Estimated by a model fitted to DFT

estimated HSE06 predicts that a complex of an As_In substitution and interstitial chlorine in zinc-blende InP (space group F-43m) has a stabilization energy of the pair in As_In(+2) + Cl_i(+1) → As_In–Cl_i(+3) of -0.29 eV.
estimated HSE06 predicts that the B_Al-C_i pair in wurtzite AlN (remark: shallow levels aren't counted) has a thermodynamic +2/+1 level above the valence band of 2.15 eV.
ML-estimated r2SCAN gives the I_O-V_O pair, q = +1 in Al2O3 (θ-phase) a long-range migration barrier of 4.29 eV.
surrogate HSE06 predicts that B replacing a Hf atom paired with substitutional Lu on the Hf sublattice in polar orthorhombic HfO2 (remark: shallow levels aren't counted) has a +1/0 thermodynamic level below the CBM of 5.36 eV.
estimated HSE06 gives Nb on Be's site next to Te on O's site in alpha-BeO (remark: shallow levels aren't counted) a transition level for +5/+3 relative to the VBM of 0.15 eV.
ML-estimated r2SCAN predicts that the Mo_C–V_C complex in charge state +3 in SiC (space group P63mc) (4H) has a diffusion barrier of 5.61 eV.
ML-predicted HSE06 predicts that the Te_O-Zn_Si pair in α-quartz SiO2 (space group P3221) has a binding energy (positive if they attract) (Fermi level at the conduction band's bottom) of 0.58 eV.
estimated HSE06 predicts that an empty N lattice site as a nearest neighbour of Na on the Si sublattice in β-Si3N4 has a pair binding energy at total charge -4 of 0.19 eV.
ML-predicted HSE06 gives a H_i interstitial next to an oxygen interstitial in wurtzite ZnO a charge-conserving binding energy for H_i(+1) + O_i(0) → H_i–O_i(+1) of 0.31 eV.
ML-hybrid DFT (HSE06) gives H in an interstitial position paired with substitutional vanadium in c-Si a binding energy E_b (positive if bound) for neutral defects of 1.46 eV.
estimated HSE06 predicts that the Si_Ti-H_i pair in rutile TiO2 has a pair binding energy (Si_Ti(0) + H_i(0) → Si_Ti–H_i(0)) of 0.16 eV.
surrogate HSE06 gives La on the B site next to a N interstitial in cubic BN (remark: shallow levels aren't counted) a transition level above valence band (+3/+2) of 0.01 eV.
surrogate HSE06 gives the As_O-Cl_i complex in bixbyite In2O3 a binding energy (positive if they attract) (between neutral defects) of 1.43 eV.
surrogate HSE06 predicts that the nearest-neighbour pair of Mg on the Ga sublattice and one Ca atom in place of a host Ga atom in monoclinic Ga2O3 (remark: shallow levels aren't counted) has a transition level for 0/-1 relative to the VBM of 1.1 eV.
ML-predicted HSE06 predicts that In on Ga's site next to Li on Ga's site in zinc-blende GaAs (space group F-43m) has a pair binding energy (In_Ga(0) + Li_Ga(-2) → In_Ga–Li_Ga(-2)) of -0.02 eV.
ML-HSE06 gives a single Ti atom replacing La paired with one Ga atom in place of a host La atom at nearest-neighbour distance in hexagonal La2O3 (space group P-3m1) a binding energy (positive if they attract) (Ga_La(+1) + Ti_La(+1) → Ga_La–Ti_La(+2)) of 0.22 eV.